ML-r2SCAN meta-GGA gives a (201)-oriented BMn₄S₃ surface (#65) a surface energy γ of 0.6 J/m². ML-r2SCAN meta-GGA predicts that a (211)-oriented Ga₅Hf₂Rh₃ surface (#72) has a surface energy γ of 1.6 J/m². ML-r2SCAN+rVV10 predicts that a (110)-oriented BiRb₂Sc surface (#63) has a surface energy γ of 0.3 J/m². ML-r2SCAN meta-GGA predicts that a (112)-oriented LuRhSb₂ surface (#129) has a surface energy γ of 0.8 J/m². ML-r2SCAN+rVV10 gives a (112̄2)-oriented AsBeRb surface (#194) a surface energy γ of 0.6 J/m². ML-r2SCAN meta-GGA gives a (010)-oriented MgN₄PbSc₂ surface (#31) a surface energy γ of 1.3 J/m². ML-r2SCAN+rVV10 predicts that a (112)-oriented CsHS surface (#87) has a surface energy γ of 0.3 J/m². ML-r2SCAN meta-GGA predicts that a (110)-oriented AgBiMo₂O₈ surface (#12) has a surface energy γ of 0.4 J/m².